formula  space group  case  method  remark  result
glassy Ga₂O₃-SnO₂-ZnO (34.7 mol% SnO₂ and 26.4 mol% ZnO, balance Ga₂O₃)  -  -  ML-r2SCAN+rVV10  a learned potential made the glass  density (d) 5.7 g/cc
Fe₆Th₂YbCaP₆  #174  -  ML-DFT-PBEsol  -  B0 153 GPa
Ru(0001) on SrO-ended SrTiO3(001) (cubic perovskite structure)  -  -  ML-r2SCAN+rVV10 with HSE06 band edges  -  ΦBn 1.3 eV
C6H20N6O8Pt  P-1  -  ML-r2SCAN+rVV10  -  average electron effective mass 8 m_0
RbMnTeO₃·3H₂O  #159  -  ML-DFT-HSE06  -  optical dielectric constant 2.7
Al₃HoC₃  #187  (0001) surface plane  ML-DFT-r2SCAN  -  WF 2.2 eV
BaSnO3  C2221  (010) surface, from the bulk band edges  ML-DFT-r2SCAN  -  ionization energy 4.9 eV
ordered Si₀.₅Ge₀.₅Bi₂Sb₂Te₇  #35  -  ML-DFT-r2SCAN  -  static dielectric constant 76
IrMnSi₃  #60  Mn diffusing interstitially, path: the easiest  ML-r2SCAN on a learned potential's paths  -  E_mig 1.0 eV
hexagonal Hf(0001)/hexagonal NbAu₂(112̄0)  -  -  ML-r2SCAN+rVV10  this method failed a lab check  separation work 4.6 J m-2
amorphous Te73Mo15Y12 oxynitride with 44% N  -  -  ML-DFT-r2SCAN  a learned potential made the glass  static k value 21
IrRhRuHf  #47  -  ML-DFT-HSE06  -  estimated E_gap 0.0 eV